Output of a DFT surrogate (not simulated directly):

compound  space group  case  method  ionization energy [eV]
AsCs₂O₆SbSr₂(02-21) slab  P3  from the bulk band edges  ML-DFT-HSE06  4.49
In₄P₄SeZn(0001) slab  R3m  from the bulk band edges  ML-r²SCAN+rVV10  5.31
Gd₂O₁₂Se₃(11-26) slab  R-3  from the bulk band edges  ML-DFT-HSE06  9.36
Tl2Cu(MoO4)2·6H2O  P21/c  (001) surface, from the bulk band edges  ML-DFT-HSE06  7.32